# Output of a DFT surrogate for possibly hypothetical materials

Calculations on BaSnO3(110) with a tetragonal GeO2(100) overlayer, coincidence cell 2 with ML-r2SCAN+rVV10 with HSE06 band edges yield a hole barrier from GeO2 into BaSnO3 of 0.0 eV.
Calculations on orthorhombic Bi2Se3(100) with a SrO(100) overlayer with ML-r2SCAN+rVV10 with HSE06 band edges yield a hole barrier from SrO into Bi2Se3 of -0.1 eV.